compound, space group, functional, remark, result
Mg6Mn2In3SnHg4, R3m, ML-DFT-r2SCAN, -, modulus of rigidity 18.7 GPa
Mn3Al, P6_3/mmc, ML-DFT-r2SCAN, -, bulk modulus K 82 GPa
"Ca3Ir on an Al2O3 substrate, interfacial oxygen 7 nm⁻²", -, ML-DFT-r2SCAN, a learned potential made the glass, rigid work of separation 2.36 J/m2
amorphous Si35Hf13Se52, -, ML-r2SCAN+rVV10, a learned potential made the glass, mass density 4.50 g cm⁻³